Learned estimates of DFT results for known or invented materials (not first-principles results).

amorphous Si82Bi15B3 oxynitride with 50% N was studied in ML-r2SCAN with HSE06's shift (remark: a learned potential made the glass; this method failed a lab check), where its predicted optical band gap (Tauc) equals 3.9 eV.
Within ML-r2SCAN with HSE06's shift, melt-quenched amorphous Hf₀.₆₈La₀.₂Al₀.₁₂O₀.₇₃₆N₀.₇₃₆ (remark: a learned potential made the glass; this method failed a lab check) is found to have a predicted optical band gap (Tauc) of 3.3 eV.
melt-quenched amorphous Al₀.₆₄Si₀.₃₆O₀.₇₈₈N₀.₅₉₅ was studied in ML-r2SCAN with HSE06's shift (remark: a learned potential made the glass; this method failed a lab check), where its predicted optical band gap (Tauc) equals 4.9 eV.
Within ML-r2SCAN with HSE06's shift, amorphous Si40B25Sr19Ti16 oxide (remark: a learned potential made the glass; this method failed a lab check) is found to have a predicted optical band gap (Tauc) of 4.6 eV.
amorphous Y57Se32Ga11 was studied in ML-r2SCAN with HSE06's shift (remark: a learned potential made the glass; this method failed a lab check), where its predicted optical band gap (Tauc) equals 2.4 eV.
melt-quenched amorphous Ge₁₄As₅₄Te₃₂ was studied in ML-r2SCAN with HSE06's shift (remark: a learned potential made the glass; this method failed a lab check), where its predicted optical band gap (Tauc) equals 0.7 eV.
amorphous Al49Si36Y11Ca4 oxide was studied in ML-r2SCAN with HSE06's shift (remark: a learned potential made the glass; this method failed a lab check), where its predicted optical band gap (Tauc) equals 6.3 eV.
Within ML-r2SCAN with HSE06's shift, melt-quenched amorphous Ge₂₃Te₃₇Se₄₀ (remark: a learned potential made the glass; this method failed a lab check) is found to have a predicted optical band gap (Tauc) of 1.0 eV.
Within ML-r2SCAN with HSE06's shift, melt-quenched amorphous W₁₄Ge₂₅Si₉Te₅₂ (remark: a learned potential made the glass; this method failed a lab check) is found to have a predicted optical band gap (Tauc) of 0.9 eV.
melt-quenched amorphous Ge₁₅Si₄S₈₁ was studied in ML-r2SCAN with HSE06's shift (remark: a learned potential made the glass; this method failed a lab check), where its predicted optical band gap (Tauc) equals 2.4 eV.
Within ML-r2SCAN with HSE06's shift, melt-quenched amorphous (Bi₂O₃)₀.₃₉₉(SiO₂)₀.₃₂₂(ZrO₂)₀.₁₆₈(SrO)₀.₁₁₂ (remark: a learned potential made the glass; this method failed a lab check) is found to have a predicted optical band gap (Tauc) of 3.6 eV.
Within ML-r2SCAN with HSE06's shift, melt-quenched amorphous In₂₆Si₁₀Te₆₄ (remark: a learned potential made the glass; this method failed a lab check) is found to have a predicted optical band gap (Tauc) of 1.0 eV.